MnNiVAl? ML-estimated bulk modulus is 157 gigapascals.
BeVAgO4? ML-estimated bandgap is 2.62 eV.
Re0.8W0.2C? ML-estimated volume per atom is 10.02 Å³.
HfAs2 (hafnium diarsenide)? ML-estimated volume per atom is 18.60 Å³.
RbAgZrSe3? ML-estimated bandgap is 1.64 eV.
Al6Ba2O11? ML-estimated bandgap is 6.04 eV.
Al6Lu2O18Sb2Zn? ML-estimated bandgap is 4.49 eV.
Ta2EuSe6? ML-estimated total thermal conductivity is 0.0056 W/(cm K).